Crystal; Symmetry; System; Functional; Remark; Result
Ca1 La4 N4; I4/m, No. 87; -; ML-r2SCAN+rVV10; -; bulk modulus 85 GPa
Dy2O3; P-3m1; N on O's site, in the growth that favours it most; ML-r2SCAN with HSE06 band edges; further charges may be stable; defect formation enthalpy with the Fermi energy at midgap 0.85 eV
Sr5Mg3Zn2C10N20; P-1; -; ML-r2SCAN+rVV10; -; shear modulus 26.5 GPa
MnSi/ZrO2 interface; -; -; ML-DFT (r2SCAN); a learned potential made the glass; unrelaxed Wad 1.39 J/m²